Estimates for ideal, clean interfaces

ML-r2SCAN+rVV10 predicts that tetragonal Ta3B2 (100) with a hexagonal Zr (10-10) overlayer has a work of separation of 4.75 J m-2.
ML-r2SCAN+rVV10 predicts that cubic ZrRh3 (111) with a tetragonal Hf2Ge (112) overlayer has a work of separation of 4.5 J m-2.
ML-r2SCAN+rVV10 gives tetragonal NbTe4 (100) with a tetragonal Ti5Si4 (101) overlayer a work of separation of 1.78 J m-2.
ML-r2SCAN+rVV10 gives C15 LuIr2 (111) with an orthorhombic ZrSi (010) overlayer a work of separation of 4.23 J m-2.
ML-r2SCAN+rVV10 gives orthorhombic LaGaO3 (110) with an orthorhombic Sr2Ta2O7 (010) overlayer a work of separation of 1.02 J m-2.
ML-r2SCAN+rVV10 predicts that cubic Ni3Ge (100) with a C49 ZrSi2 (001) overlayer has a work of separation of 4.83 J m-2.
ML-r2SCAN+rVV10 predicts that rock-salt MgO (100) with a tetragonal Hf2Si (001) overlayer (remark: this method failed a lab check: work of separation) has a work of separation of 1.62 J m-2.
ML-r2SCAN+rVV10 predicts that R-3m Ti5Al2C3(0001) on Fd-3m PrPt2(111) has a work of separation of 3.79 J m-2.
ML-r2SCAN+rVV10 predicts that MoSi2-type TaNi2 (001) with a cubic CoSi2 (111) overlayer has a work of separation of 4.64 J m-2.
ML-r2SCAN+rVV10 predicts that tetragonal LuPO4 (100) with a hexagonal MgB2 (10-11) overlayer (remark: this method failed a lab check: work of separation) has a work of separation of 0.89 J m-2.
ML-r2SCAN+rVV10 predicts that CuPd(110) on ZrC(001) (rock salt structure) (remark: this method has passed no lab check, and failed one on pairs that react) has a work of separation of 2.81 J m-2.
ML-r2SCAN+rVV10 gives cubic PbSe (100) with an orthorhombic In4Te3 (010) overlayer a work of separation of 0.25 J m-2.
ML-r2SCAN+rVV10 predicts that cubic Hg3S2Cl2 (100) with a cubic CaSe (100) overlayer has a work of separation of 0.66 J m-2.
ML-r2SCAN+rVV10 gives hexagonal BeO (11-20) with a D03 LaMg3 (111) overlayer (remark: this method failed a lab check: work of separation) a work of separation of 0.71 J m-2.
ML-r2SCAN+rVV10 predicts that I-42d ZnGeAs2(100) on Fd-3m MgAl2O4(100) has a work of separation of 1.5 J m-2.
ML-r2SCAN+rVV10 predicts that hexagonal La10Si8O3 (10-10) with a tetragonal Mo5Si3 (101) overlayer has a work of separation of 2.98 J m-2.
ML-r2SCAN+rVV10 predicts that CaCu5-type YCo5 (10-10) with a hexagonal LaZn5 (11-21) overlayer has a work of separation of 3.39 J m-2.
ML-r2SCAN+rVV10 gives rhombohedral Bi4Se3 (0001) with a rhombohedral Zr3O (0001) overlayer a work of separation of 2.94 J m-2.
ML-r2SCAN+rVV10 predicts that orthorhombic BaI2 (100) with a hexagonal Tc (10-11) overlayer (remark: this method failed a lab check: work of separation) has a work of separation of 1.03 J m-2.
ML-r2SCAN+rVV10 predicts that cubic Si (110) with an orthorhombic TlI (001) overlayer has a work of separation of 0.7 J m-2.
ML-r2SCAN+rVV10 predicts that Pm-3m YZn(100) on P63/mmc BaAgSb(0001) (remark: this method failed a lab check: work of separation) has a work of separation of 0.62 J m-2.
ML-r2SCAN+rVV10 gives F-43m GaAs(110) on Pbca PdS2(001) a work of separation of 0.28 J m-2.
ML-r2SCAN+rVV10 predicts that tetragonal Ag2BaGeS4 (001) with a L12 CuAu3 (111) overlayer (remark: this method failed a lab check: work of separation) has a work of separation of 0.89 J m-2.
ML-r2SCAN+rVV10 predicts that Rh (001) on top of C40-structured VSi2 (0001) (remark: this method has passed no lab check, and failed one on pairs that react) has a work of separation of 5.46 J m-2.
ML-r2SCAN+rVV10 gives Cmcm YGe3(010) on P-43m Cu3VSe4(100) (remark: this method failed a lab check: work of separation) a work of separation of 1.98 J m-2.
ML-r2SCAN+rVV10 gives Rh (111) on top of FeB-structured TiSi (001) (remark: this method has passed no lab check, and failed one on pairs that react) a work of separation of 4.47 J m-2.
ML-r2SCAN+rVV10 gives tetragonal CaO2 (001) with an orthorhombic Y3TaO7 (010) overlayer a work of separation of 0.96 J m-2.
ML-r2SCAN+rVV10 gives tetragonal Co2B (211) with a rhombohedral Y2C (0001) overlayer a work of separation of 3.53 J m-2.
ML-r2SCAN+rVV10 gives hexagonal YCu5 (0001) with a fluorite-type PrH2 (111) overlayer a work of separation of 1.88 J m-2.
ML-r2SCAN+rVV10 predicts that TaN (11-20) (P-62m) with a rhombohedral Ti8C5 (01-12) overlayer has a work of separation of 2.96 J m-2.
ML-r2SCAN+rVV10 gives cubic CsHgF3 (100) with a fluorite-type NiSi2 (111) overlayer (remark: this method failed a lab check: work of separation) a work of separation of 2.37 J m-2.
ML-r2SCAN+rVV10 gives Li (110) on top of ZrO2 (−111) (baddeleyite type) (remark: this method failed a lab check: a work of adhesion's change between two substrates) a work of separation of 1.26 J m-2.